Surrogate-model predictions

Formula & Case & Method & E_bind for In_Ga (q = 0) + vanadium_i (q = 0) ⇌ (In_Ga–vanadium_i) (q = 0) (isolated defects minus complex) [eV] \\
\hline
cubic GaAs & indium on the gallium site paired with vanadium in an interstitial position & ML-estimated HSE06 hybrid DFT & 0.09 \\